Q: What does ML-r²SCAN+rVV10 with HSE06 band edges give for Ba2Nb5O9(001) [P4/mmm] on top of YCuO2(10-10) [P6_3/mmc] (remark: this method failed a lab check)?
A: The electron barrier is 1.33 eV.

Task: estimate the ML-r²SCAN+rVV10 with HSE06 band edges result for WC(10-10) [P-6m2] on top of BaSi2O5(100) [Pnma] (remark: this method failed a lab check).
Answer: electron barrier 5.09 eV

Task: estimate the ML-r²SCAN+rVV10 with HSE06 band edges result for Nd(0001) [P6_3/mmc] on top of RuGe(110) [P2_13] (remark: this method failed a lab check; 4f levels left out).
Answer: electron barrier 0.39 eV

Q: What does ML-r²SCAN+rVV10 with HSE06 band edges give for Im-3m Na(110) on P-4m2 AlGaSb2(001) [zincblende (100)] (remark: this method failed a lab check)?
A: The electron barrier is 0.38 eV.

Q: What does ML-r²SCAN+rVV10 with HSE06 band edges give for MoGe2(001) [Pnma] on top of AgScO2(0001) [R-3m] (remark: this method failed a lab check)?
A: The electron barrier is 2.22 eV.

Task: estimate the ML-r²SCAN+rVV10 with HSE06 band edges result for ScB2(0001) [P6/mmm] on top of AlN(0001)A [P6_3mc] (remark: this method failed a lab check).
Answer: electron barrier 2.89 eV

Task: estimate the ML-r²SCAN+rVV10 with HSE06 band edges result for Al(111) [Fm-3m] on top of Ba2ZnSb2(110) [Ibam] (remark: this method failed a lab check).
Answer: electron barrier 0.38 eV

Q: What does ML-r²SCAN+rVV10 with HSE06 band edges give for Cu(100) [Fm-3m] on top of TlAlF4(001) [P4/mmm] (remark: this method failed a lab check)?
A: The electron barrier is 2.11 eV.